ML estimates for real and hypothetical materials.

ML-r2SCAN run on trigonal Li6LaAs3 (P31m, No. 157) finished: high-frequency dielectric constant = 8.8
ML-r2SCAN run on tetragonal HgIn4P4S (I-4, No. 82) finished: r2SCAN-calculated ε_inf = 10.1
ML-r2SCAN and HSE06 run on orthorhombic Ga2NiSeS3 (Pbcn, No. 60) finished: high-frequency dielectric constant = 6.05
ML-r2SCAN run on triclinic RbBaLaSi3O9 (P-1, No. 2) finished: high-frequency dielectric constant = 2.86
ML-r2SCAN run on tetragonal YIn(PO4)2 (I-4m2, No. 119) finished: high-frequency dielectric constant = 3.18
ML-HSE06 run on monoclinic Zn2(AsO4)Br (C2/c, No. 15) finished: high-frequency dielectric constant = 3.39
ML-HSE06, on the structure from r2SCANh run on orthorhombic Be2Al2O5 (C2221, No. 20) finished: ion-clamped dielectric constant from the HSE06 hybrid functional = 2.89
ML-HSE06 run on triclinic BiGa31O48 (P1, No. 1) finished: high-frequency dielectric constant = 3.90